{"formula": "tetragonal MoB(001)/orthorhombic P(010) interface", "xc": "ML-r²SCAN+rVV10", "remark": "this method failed a lab check", "work of separation [J/m²]": 1.42}
{"formula": "B1 CdO(100)/t-ZrO₂(001) interface", "xc": "ML-r²SCAN+rVV10", "remark": "this method failed a lab check", "work of separation [J/m²]": 1.19}
{"formula": "cubic SrS(100)/cubic ThO₂(110) interface", "xc": "ML-r²SCAN+rVV10", "remark": "this method failed a lab check", "work of separation [J/m²]": 0.82}
{"formula": "orthorhombic KAs(010)/rhombohedral Al₂O₃(0001) interface", "xc": "ML-r²SCAN+rVV10", "remark": "this method failed a lab check", "work of separation [J/m²]": 1.14}
{"formula": "Cmcm SnSe(010) on R3m MoS2(0001), fit 2", "xc": "ML-r²SCAN+rVV10", "remark": "this method failed a lab check", "work of separation [J/m²]": 0.36}
{"formula": "Cu3Au-type NbIr₃(111)/cubic ZnTe(110) interface", "xc": "ML-r²SCAN+rVV10", "remark": "this method failed a lab check", "work of separation [J/m²]": 1.97}
{"formula": "face-centered cubic Pt(111)/tetragonal AgAlS₂(101) interface", "xc": "ML-r²SCAN+rVV10", "remark": "this method failed a lab check", "work of separation [J/m²]": 1.83}
{"formula": "D8m W₅Si₃(110)/rhombohedral BaSiF₆(10-10) interface", "xc": "ML-r²SCAN+rVV10", "remark": "this method failed a lab check", "work of separation [J/m²]": 0.47}